Properties predicted by machine learning for known or invented materials

ML-DFT-r2SCAN run on B2Co2Y (I4/mmm, no. 139) finished: interband contribution to ε2 at 1.25 eV = 20.0
ML-DFT-r2SCAN run on IrPd5V2 (Amm2, no. 38) finished: phonon free energy Fph(1000 K) = -401 meV/atom
ML-DFT-r2SCAN run on Ba6GeAgAu2 (R3) finished: calculated density = 5.29 g cm⁻³
ML-DFT-r2SCAN run on N3Ta4Y7 (Cmmm, no. 65) finished: imaginary permittivity ε″ at 633 nm = 15.9